These calculated values have been blurred a little, so none is exact

4H-SiC, Mg-on-Si substitution as a nearest neighbour of substitutional O on the C site by approximate HSE06 (remark: at or just beyond a band edge in HSE06) => +2/+1 charge-state transition energy above the VBM -0.5 eV
HfZrO4 (space group Pc), tungsten atom occupying a hafnium site next to yttrium replacing a hafnium atom, an ordered alloy by approximate HSE06 => position of the +1/0 level above the VBM 2.98 eV
cubic Y2O3 (space group Ia-3), Al in place of one Y atom by approximate HSE06 => E(+2/+1) − E_VBM 0.37 eV
cubic GaAs, S at an As site paired with Te substituting for As by approximate HSE06 (remark: the host may rearrange around S_As–Te_As(0)) => energy of the +2/0 transition above the valence band top 1.26 eV
hexagonal GaN, V_N vacancy by approximate HSE06 (remark: at or just beyond a band edge in HSE06) => 0/-1 level relative to the VBM 2.99 eV
cubic Sc2O3 (space group Ia-3), nearest-neighbour pair of a vacant Sc site and Si substituting for Sc by approximate HSE06 (remark: the host may rearrange around Si_Sc–v_Sc(+2); the host may rearrange around Si_Sc–v_Sc(+1)) => +2/+1 ionization level above the VBM 0.95 eV
β-Ga2O3 (space group C2/m), single C atom replacing O and the Li interstitial side by side by approximate HSE06 (remark: the host may rearrange around C_O–Li_i(+3); the host may rearrange around C_O–Li_i(+4)) => ε(+4/+3) above the valence band maximum 1.87 eV
monoclinic HfO2, nearest-neighbour configuration of a single Mg atom replacing Hf and a vacancy left by a missing O atom by approximate HSE06 => thermodynamic charge transition level (-1/-2) from the valence band 5.04 eV
ZrSiO4 (space group I41/amd), one N atom in place of a host O atom immediately neighbouring one N atom in place of a host O atom by approximate HSE06 (remark: the host may rearrange around N_O–N_O(+3)) => +3/+1 charge-state transition energy above the VBM 1.61 eV
quartz-type GeO2, phosphorus in place of one germanium atom beside fluorine in place of one oxygen atom by approximate HSE06 (remark: F_O–P_Ge(0) has rearranged away from the named sites) => +2/0 level relative to the VBM 3.17 eV
hexagonal La2O3, substitutional aluminum on the lanthanum sublattice next to a germanium atom occupying a lanthanum site by approximate HSE06 => location of ε(+1/-1) above the valence band edge 3.01 eV
quartz (SiO2) (space group P3221), interstitial H beside F replacing an O atom by approximate HSE06 => transition level above valence band (0/-2) 7.26 eV
silicon, Ga atom occupying a Si site next to a Mn_i interstitial by approximate HSE06 => +1/0 charge-state transition energy above the VBM 0.98 eV
hafnon, HfSiO4, Si on Hf's site by approximate HSE06 => ε(+1/0) − E_V 0.11 eV
wurtzite AlN (space group P63mc), N interstitial paired with the Sc_Al substitutional defect at nearest-neighbour distance by approximate HSE06 => (-1/-3) level measured from the valence band maximum 5.27 eV
hexagonal BN, substitutional boron on the nitrogen sublattice by approximate HSE06 => transition level above valence band (0/-1) 3.26 eV